Values estimated by a neural network for materials that may not exist

a-B0.91Ge0.09O1.12N0.28 by ML-r2SCAN+rVV10 (remark: a learned potential made the glass) → formation energy -2.09 eV/atom
amorphous Ti71W19B10 oxide by ML-r2SCAN+rVV10 (remark: a learned potential made the glass) → formation energy -2.94 eV/atom
amorphous Sc32Al26Sr22Hf20 oxynitride with 25% N by ML-r2SCAN+rVV10 (remark: a learned potential made the glass) → formation energy -2.99 eV/atom
amorphous Si73B27 oxynitride with 60% N by ML-r2SCAN+rVV10 (remark: a learned potential made the glass) → formation energy -1.65 eV/atom